1. P4/nmm HfSiS(001) on R-3m Bi2GeTe4(0001): ML-r2SCAN+rVV10 interfacial dipole 0.09 eV
2. sodium iodide (100) (Fm-3m)/lanthanum aluminate (11-20) (R-3c) junction: ML-r2SCAN+rVV10 interfacial dipole -0.23 eV
3. gold (100) (Fm-3m)/xenon (100) (Fm-3m) junction: ML-r2SCAN+rVV10 interfacial dipole 0.66 eV
4. Pm-3m HfRu(110) on C2/c Bi2Se3O10(110): ML-r2SCAN+rVV10 interfacial dipole -0.19 eV
5. Ca2PI (10-14) (R-3m)/ScAlN2 (010) (Pmc2_1) [wurtzite (10-10)] junction, lattice match 2: ML-r2SCAN+rVV10 interfacial dipole 0.84 eV
6. Im-3m Fe(110) on Pnma GeSe(100): ML-r2SCAN+rVV10 interfacial dipole 1.03 eV
7. Cu2HgGeS4 (001) (I-42m)/Ba2BiSbO6 (01-12) (R-3) junction: ML-r2SCAN+rVV10 interfacial dipole 1.56 eV
8. I4/mmm ZrAl3(001) on R-3m LaCuO2(01-12): ML-r2SCAN+rVV10 interfacial dipole 1.65 eV
9. cadmium sulfide (10-10) (P6_3mc)/beryllium telluride (111)B (F-43m) junction: ML-r2SCAN+rVV10 interfacial dipole -0.21 eV
10. tantalum oxynitride (100) (P2_1/c)/barium sulfide (100) (Fm-3m) junction: ML-r2SCAN+rVV10 interfacial dipole 1.65 eV
11. Pm-3m MgAg(111) on I-42d CuInSe2(110): ML-r2SCAN+rVV10 interfacial dipole -0.98 eV
12. lanthanum oxyorthosilicate (100) (P2_1/c)/gallium arsenide (111)B (F-43m) junction, lattice match 2: ML-r2SCAN+rVV10 interfacial dipole -2.11 eV
13. aluminum (100) (Fm-3m)/platinum dioxide (0001) (P-3m1) junction: ML-r2SCAN+rVV10 interfacial dipole -2.25 eV
14. tantalum phosphide (101) (I4_1md)/SrAu2O4 (112) (I4_1/a) junction: ML-r2SCAN+rVV10 interfacial dipole -0.52 eV
15. zinc silicon nitride (010) (Pna2_1)/Cu2MgSiS4 (110) (Pmn2_1) junction: ML-r2SCAN+rVV10 interfacial dipole 0.25 eV
16. zirconium carbide (100) (Fm-3m)/zinc germanium arsenide (100) (I-42d) junction: ML-r2SCAN+rVV10 interfacial dipole -0.46 eV
17. yttrium orthoaluminate (110) (Pnma)/MgO2H2 (0001) (P-3m1) junction: ML-r2SCAN+rVV10 interfacial dipole 2.37 eV
18. copper (110) (Fm-3m)/gallium arsenide (100) (F-43m) junction: ML-r2SCAN+rVV10 interfacial dipole -0.65 eV
19. Pm-3m TbMg(100) on P63/mmc InGaO3(10-12): ML-r2SCAN+rVV10 interfacial dipole -2.04 eV
20. KPrS2 (0001) (R-3m)/Ca3PN (110) (Pm-3m) junction: ML-r2SCAN+rVV10 interfacial dipole -1.56 eV
21. germanium (110) (Fd-3m)/Sr3SiO (010) (Pnma) junction: ML-r2SCAN+rVV10 interfacial dipole 2.41 eV
22. yttrium borate (100) (Cmcm)/beryllium sulfide (100) (F-43m) junction: ML-r2SCAN+rVV10 interfacial dipole -2.30 eV
23. titanium ditelluride (0001) (P-3m1)/gadolinium orthogallate (100) (Pnma) junction: ML-r2SCAN+rVV10 interfacial dipole -0.06 eV
24. RbLuO2 (0001) (R-3m)/tin monoxide (001) (P4/nmm) junction: ML-r2SCAN+rVV10 interfacial dipole -2.38 eV
25. magnesium oxide (100) (Fm-3m)/lead telluride (110) (Fm-3m) junction, lattice match 2: ML-r2SCAN+rVV10 interfacial dipole -0.24 eV
26. niobium-germanium (100) (Pm-3n)/bismuth selenide (0001) (R-3m) junction, lattice match 2: ML-r2SCAN+rVV10 interfacial dipole -1.49 eV
27. rubidium iodide (110) (Fm-3m)/cadmium selenide (110) (F-43m) junction: ML-r2SCAN+rVV10 interfacial dipole -1.33 eV
28. ceria (110) (Fm-3m)/hafnium oxide (100) (P4_2/nmc) junction: ML-r2SCAN+rVV10 interfacial dipole -1.37 eV
29. Bi12GeO20 (100) (I23)/lutetium oxide (100) (Ia-3) junction: ML-r2SCAN+rVV10 interfacial dipole 0.22 eV
30. P-43m Cu3NbSe4(110) on Fm-3m BaTe(100): ML-r2SCAN+rVV10 interfacial dipole 0.63 eV
31. yttrium fluorosulfide (0001) (P6_3/mmc)/Cu2CdSiTe4 (001) (I-42m) junction: ML-r2SCAN+rVV10 interfacial dipole 0.84 eV
32. BaNbO3 (111) (Pm-3m)/Ga2AsP (112) (P-4m2) [zincblende (110)] junction: ML-r2SCAN+rVV10 interfacial dipole -0.44 eV